Estimates, from a fitted model

Columns: ML-estimated lattice parameter [Å]; ML-estimated Debye characteristic temperature [K]
Zn2VAl [Fm-3m, cubic]: 4.329, 460
SmSb1.62Te0.38 [P4/nmm]: 4.932, 220
LaPS4 [I41/acd]: 10.86, 270
BiCe2K [P4/nmm, tetragonal]: 4.747, 140
HgLaGe [P-62m, hexagonal]: 5.370, 230
Eu3As2O8 [R-3c, rhombohedral]: 8.43, 350
Zn0.66Mn0.34In2Se4 [I-42m, tetragonal]: 6.43, 200
Sm4FeGa2.43Ge9.57 [Im-3m, cubic]: 8.18, 310
Co1.8Fe0.2CrGa [F-43m, cubic]: 6.168, 400
CeCr2Ge2N [P4/mmm]: 3.985, 370
SrAgGa0.4Ge0.6 [I41md, tetragonal]: 6.33, 230
NdGePt3 [Pm-3m, cubic]: 4.722, 230
Sr0.54K0.46Fe2As2 [I4/mmm, tetragonal]: 3.883, 270
Fe6MnO8 [Fm-3m, cubic]: 6.293, 470
AlFe3N [Pm-3m, cubic]: 3.713, 580
HoDyS3 [P-3m1]: 5.840, 280
MoTl3F6 [Fm-3m, cubic]: 9.32, 150
Cs4CdBr6 [R-3c]: 12.86, 110
PdCoCr [Fm-3m, cubic]: 3.512, 390
Ca0.99Zn0.01TiO3 [P4mm, tetragonal]: 4.003, 600
Ag2CaBaAs2 [P-3m1, trigonal]: 4.530, 230
ZnAgAs [P4/nmm, tetragonal]: 5.699, 230
Sc2K3B3O9 [R-3c, rhombohedral]: 5.916, 490
Rb2Mg(SeO3)2 [R-3m]: 5.455, 310
W2NiSrO6 [P4132, cubic]: 6.67, 370
W3Ru3S [Fd-3m, cubic]: 10.20, 320
GaSiS [R-3m, rhombohedral]: 3.669, 310
FeCaSi [P4/nmm, tetragonal]: 3.981, 380
CuZnBaSb2 [P-3m1, trigonal]: 4.559, 240
NiH12I2Br14 [P-3]: 8.53, 130
Fe3Nd12Li11O28 [P4/mbm, tetragonal]: 6.90, 440
In4Be4CsB12O28 [P-43m, cubic]: 8.45, 680